Approximate values from a learned model (not first-principles results):

crystal, symmetry, case, method, remark, result
LaScO3/YSc0.5Lu0.5O3 on SrTiO3(001), -, -, an ML model of a dielectric-dependent hybrid with spin–orbit coupling, this method failed a lab check, E_c(YSc₀.₅Lu₀.₅O₃) - E_c(LaScO₃) 0.71 eV
a-B₀.₅Si₀.₅O₁.₄₃N₀.₂₁, -, -, ML-r²SCAN+rVV10, a learned potential made the glass, formation energy per atom -2.48 eV/atom
a-La₂O₃-ZrO₂-Ta₂O₅ (molar ratio 32.7:63.9:3.4), -, -, ML-r2SCAN meta-GGA, a learned potential made the glass, total dielectric constant (electronic + ionic) 24.5
Pt(001) on TiO2(101) (anatase structure), -, -, ML-r²SCAN+rVV10 with HSE06 band edges, -, E_c − E_F at the interface 0.53 eV
Ga₄₁N₃₉, Cm, -, ML-r2SCAN meta-GGA, -, incompressibility 186 GPa
MnV2O6, C2/c, "V and Mn on each other's sites, charge: 0", ML-r²SCAN+U, -, antisite pair formation energy (nearby sites) 1.97 eV
TaMn2Ga5, I4/mmm, -, ML-r2SCAN meta-GGA, -, Drude plasma frequency 3.70 eV
Al0.3125Ga0.6875As0.625Sb0.375/GaAs0.4375P0.5625 on InP(001), -, -, ML-HSE06 with spin–orbit coupling, this method failed a lab check, E_v(Al₀.₃₁₂₅Ga₀.₆₈₇₅As₀.₆₂₅Sb₀.₃₇₅) - E_v(GaAs₀.₄₃₇₅P₀.₅₆₂₅) 0.14 eV